Crystal  Symmetry  Functional  Electronic dielectric constant
monoclinic TlCdP$_3$O$_6$  #4  ML-r2SCAN  3.49